Surrogate-model predictions

Formula	Space group	Case	Method	Remark	Result
SiC	F-43m	La migration by the vacancy mechanism, 3C, on C's site, paired with a vacancy of C, charge -2	estimated r2SCAN	-	rate-limiting migration barrier 4.8 eV
wurtzite ZnO	-	Ni on Zn's site next to Ti on Zn's site	ML-estimated HSE06	shallow levels aren't counted	transition level below conduction band (+2/+1) 0.32 eV
2H-WSe2	P63/mmc	V_Se-Co_i pair	ML-estimated HSE06	shallow levels aren't counted	+1/0 level relative to the VBM 0.47 eV
ZrO2	P21/c	Na migration by the interstitial mechanism, monoclinic, charge +1	ML-estimated r2SCAN	-	migration barrier 2.4 eV
SiO2	-	0 state of vacancy-mediated Te_O (V_O partner), α-quartz	ML-estimated r2SCAN	-	migration energy 4.76 eV
AlAs	-	+3 state of P atom at an interstitial site, zinc-blende	estimated r2SCAN	-	activation energy for migration 1.41 eV
ZrSiO4	I41/amd	K_i interstitial beside a Cl atom at an interstitial site	surrogate HSE06	-	neutral binding energy 3.09 eV
germanium	-	extra K atom between lattice sites and the Ga_Ge substitutional defect on neighbouring sites	surrogate HSE06	-	binding energy (positive if they attract) (Fermi level at the valence band's top) 0.42 eV
cubic Y2O3	Ia-3	Co interstitial directly beside a vacancy on the O sublattice	ML-estimated HSE06	-	binding energy (positive if they attract) (v_O(+2) + Co_i(+2) → v_O–Co_i(+4)) -1.12 eV
MgO	Fm-3m	beryllium atom occupying a magnesium site paired with a magnesium vacancy	ML-predicted HSE06	-	energy lowering upon pairing, Be_Mg(0) + v_Mg(0) → Be_Mg–v_Mg(0) 0.95 eV
monoclinic HfO2	-	N_i defect with Li at an interstitial site as its nearest neighbour	estimated HSE06	shallow levels aren't counted	transition level above valence band (+4/+3) 0.96 eV
In2O3	Ia-3	interstitially diffusing Co [0], bixbyite	estimated HSE06	-	energy barrier for diffusion (excluding formation) 0.73 eV
wurtzite AlN	-	one Mo atom in place of a host Al atom and substitutional Cl on the N site side by side	ML-predicted HSE06	shallow levels aren't counted	transition level for 0/-1 relative to the VBM 5.1 eV
SiGe, ordered as zinc blende (the real alloy is random)	-	single In atom replacing Ge in the first coordination shell of P on the Ge sublattice	ML-predicted HSE06	-	neutral binding energy 1.5 eV
Si-I	-	first-neighbour pair formed by As at a site normally held by Si and a single I atom replacing Si	surrogate HSE06	-	binding energy of the 0 complex 1.02 eV
β-Ga2O3	-	first-neighbour pair formed by a single C atom replacing O and one Mo atom in place of a host Ga atom	ML-estimated HSE06	-	binding energy of the +3 complex -0.03 eV